Crystal & Space group & Case & Functional & Remark & Result \\
\hline
CuThLiRb2As4 & P1 & - & ML-r2SCAN+rVV10 & - & electron effective mass for density of states calculations 2.03 m₀ \\
GdSeCl & Pnma & - & ML-r2SCAN+rVV10 & - & phonon free energy Fph(200 K) -2.6 meV atom⁻¹ \\
ScPt2Rh2 & C2/m & - & ML-r²SCAN & - & Im ε_inter at ħω = 0.75 eV 81 \\
Rb4Gd2Au3SeCl5 & P-1 & at 300 K & ML-r²SCAN & - & Wigner coherence term as a percentage of total κL 23.2 \\
NiFrF3 & P63/mmc & - & ML-r2SCAN+U & - & phonon free energy Fph(100 K) 34.6 meV atom⁻¹ \\
SnAlTm & P63/mmc & - & ML-r²SCAN & - & T_Debye 268 K \\
amorphous Sb38B18Bi44 & - & - & ML-r2SCAN+rVV10 & a learned potential made the glass & mean coordination number ⟨r⟩ 4.8 \\
Fe4SbAs3 & P21/c & - & ML-r²SCAN & probably metallic, and in good metals electrons carry most of the heat & minimum lattice contribution to the thermal conductivity 0.89 W/(m·K) \\
Ga3B2 & R-3c & - & ML-r²SCAN & - & elastic modulus c11 209 GPa \\
Mn2CaBa3O8 & P4mm & - & ML-r2SCAN+U & - & inverse volume compressibility 108 GPa \\
Zr3Fe2Ni3 & Cmcm & - & ML-r²SCAN & - & ratio of bulk to shear moduli (K/G) 3.49 \\
Fe13Mn17O40 & P-1 & - & ML-r2SCAN+U & - & maximum magnetic moment on an individual atom 4.1 μ_B \\